Estimates for ideal, clean interfaces

Formula  Method  Separation work [J/m^2]
P63/m Nb3Se4(10-10) deposited on P4/nmm HfSiS(001)  surrogate r2SCAN+rVV10  1.04
I4/mmm VNi3(101) deposited on I-4 Ni3P(101)  surrogate r2SCAN+rVV10  4.73
Pm-3m TaIr3(110) deposited on Fm-3m PtIn2(111)  surrogate r2SCAN+rVV10  3.5
Pm-3m CuAu3(110) on Fm-3m Ag(111)  surrogate r2SCAN+rVV10  2.26